Source of all values: a machine-learned model estimating the named method's output, not calculations or measurements. Some random noise has been added.

Turning to a defect pair of carbon replacing silicon and a missing silicon atom (C_Si–v_Si) in zinc blende Si0.5Ge0.5 (ordered alloy phase), the estimated hybrid DFT (HSE06) binding energy (positive if they attract) (between neutral defects) amounts to 0.11 eV.
The estimated hybrid DFT (HSE06) number for the binding energy Eb for neutral pair from neutral constituents (positive if bound) of Hf on Si's site next to Sr on Si's site in zinc-blende SiGe (F-43m, an ordered alloy) is about 0.6 eV.
Next is the B3V cluster in diamond cubic Si (Fd-3m) after capturing the Cr_i defect, where estimated hybrid DFT (HSE06) puts the incremental binding energy (separate cluster and interstitial minus the combined complex, all neutral) at about 3.38 eV.
The predicted E_b for neutral pair from neutral constituents (energy released on pairing) for a Ti substitutional adjacent to the Li interstitial in Ge, using estimated hybrid DFT (HSE06), is about 0.75 eV.
The value we adopt for the estimated hybrid DFT (HSE06) Eb (energy cost of separating the pair) for neutral pair from neutral constituents of Hf_Si-O_Si in diamond cubic silicon (Fd3̄m) is about 2.52 eV.
The estimated hybrid DFT (HSE06) data give the trapping energy (energy released when the neutral cluster binds one more neutral interstitial) for silicon-I containing an interstitial Co atom attached to a monovacancy with three S substituted in its first shell as 1.58 eV.
What does estimated hybrid DFT (HSE06) give for the binding energy (neutral defects, positive means attraction) of the H_Ge–Al_i pair in zinc-blende Si0.5Ge0.5 (ordered alloy phase)? about 4.16 eV.
The estimated hybrid DFT (HSE06) prediction for the trap binding energy (last interstitial only, all species neutral, positive if trapped) of the complex formed when the Ru interstitial joins a cluster of three Te substituted next to a vacancy in diamond cubic Si (Fd-3m) is 1.60 eV.
Using estimated hybrid DFT (HSE06), we find that the Eb (isolated defects minus complex) for neutral defects for a complex of a Zn-on-Si substitution and an Ag-on-Ge substitution in zinc-blende GeSi (long-range-ordered alloy) is about 0.8 eV.
Modelling a cluster of two Te and one Mg substituted next to a vacancy in diamond cubic Si (Fd-3m) with estimated hybrid DFT (HSE06), one finds that the total neutral-cluster binding energy is 7.43 eV.
The short answer is that the estimated hybrid DFT (HSE06) incremental binding energy (separate cluster and interstitial minus the combined complex, all neutral) for an extra Sc atom between lattice sites trapped by a single Al3V defect in silicon-I is 1.54 eV.
Applied to Cd on Ge's site next to Pd on Ge's site in diamond-cubic Ge (Fd-3m), estimated hybrid DFT (HSE06) gives the binding energy (positive if they attract) (between neutral defects) as 0.45 eV.
Estimated hybrid DFT (HSE06) puts the pairing energy (energy cost of separating the pair) for neutral defects for the (Li_i–H_i) defect complex in zinc-blende SiGe (F-43m, #216, an ordered alloy) at 0.9 eV.
Note that the estimated hybrid DFT (HSE06) binding energy (positive if they attract) (between neutral defects) for a pair made of a substitutional Cu dopant and a Ta interstitial defect (Cu_{Si}–Ta_{i}) in elemental silicon (Si) is 2.2 eV.
We consider Cr on Si's site next to Li on Si's site in zinc-blende SiGe (F-43m, an ordered alloy), for which the estimated hybrid DFT (HSE06) E_bind (positive if bound) for neutral pair from neutral constituents is 0.84 eV.
In this work, the binding energy of the added interstitial for the vacancy-dopant cluster Be4V in Ge after capturing an extra Ag atom between lattice sites (remark: all defects neutral) at the estimated hybrid DFT (HSE06) level is 3.01 eV.
Estimated complex binding energy (neutral pair from neutral constituents, energy cost of separating the pair) for the yttrium-magnesium pair (Y<sub>Si</sub>–Mg<sub>Si</sub>) in zinc-blende Si<sub>0.5</sub>Ge<sub>0.5</sub> (an ordered alloy) (estimated hybrid DFT (HSE06)): about 0.9 eV.
Result for the (Li_i–Ni_Ge) defect complex in germanium (Ge), estimated hybrid DFT (HSE06) level, binding energy for neutral pair from neutral constituents (positive = bound): 1.5 eV.
